Crystal, Space group, Case, Theory, Ionization energy [eV]
Na4Si2Te5(100) surface, P-1, from the bulk band edges, ML-r2SCAN+rVV10, 4.64